Every entry in this file is a machine-learned estimate of what the listed functional would return, not a calculated or measured result. Some random noise has been added.

The table lists the surrogate HSE06 total complex binding energy (summed formation energies of the neutral constituents minus that of the neutral cluster) for the vacancy-dopant cluster As3BeV in Ge (Fd-3m) as about 5.35 eV.
In the case of interstitial C adjacent to substitutional As on the Si site in SiGe, ordered as zinc blende (the real alloy is random), the binding energy (neutral pair relative to its separate neutral parts, positive if bound) from surrogate HSE06 is 0.78 eV.
Surrogate HSE06 puts the neutral-pair binding energy for the N interstitial paired with Bi on the Ge sublattice at nearest-neighbour distance in SiGe, ordered as zinc blende (the real alloy is random) at 0.7 eV.
The total cluster binding energy for the SPV cluster in germanium (remark: all defects neutral), according to surrogate HSE06, is about 3.77 eV.
Modelling As occupying one Ge site next to Be at a site normally held by Ge in SiGe, ordered as zinc blende (the real alloy is random) with surrogate HSE06, one finds that the neutral complex binding energy is 1.5 eV.
Surrogate HSE06 predicts the complex binding energy (sum of the two neutral formation energies minus that of the neutral pair) for SiGe (F-43m) containing interstitial Zn and Al substituting for Si as nearest neighbours to be 1.3 eV.
The surrogate HSE06 data give the total vacancy-dopant binding energy for a single GaBe3V defect in germanium (remark: all defects neutral) as 2.3 eV.
Result for a pair of adjacent defects in germanium comprising substitutional Br and a substitutional Mn atom, surrogate HSE06 level, binding energy (neutral pair relative to its separate neutral parts, positive if bound): 1.6 eV.
Density functional theory with surrogate HSE06 puts the binding energy (separated minus paired, all defects neutral) for silicon with In occupying one Si site sitting right next to Ti occupying one Si site at -0.1 eV.
The defect binding energy (pair and separate parts all uncharged, positive means bound) that surrogate HSE06 assigns to SiGe (F-43m) with the Zr_i defect sitting right next to one Ru atom in place of a host Ge atom is 1.4 eV.
The surrogate HSE06 value of the pair binding energy for S substituting for Ge immediately neighbouring a single S atom replacing Si in SiGe (F-43m) (remark: all defects neutral) is 2.65 eV.
In surrogate HSE06, the pair dissociation energy (energy needed to split the neutral pair into isolated neutral defects) associated with La on a host lattice site in the first coordination shell of a substitutional F atom in germanium is about 3.83 eV.
With surrogate HSE06, the binding energy (energy released when two neutral defects form a neutral pair) for Sr substituting for Ge as a nearest neighbour of interstitial Ag in germanium is about 2.1 eV.
What does surrogate HSE06 give for the pairwise binding energy of one Ta atom in place of a host Ge atom paired with one Ni atom in place of a host Ge atom at nearest-neighbour distance in SiGe, ordered as zinc blende (the real alloy is random) (remark: all defects neutral)? about 1.4 eV.
Note that the surrogate HSE06 binding energy (energy released when two neutral defects form a neutral pair) for W occupying one Ge site in the first coordination shell of substitutional Si on the Ge site in germanium is 0.1 eV.
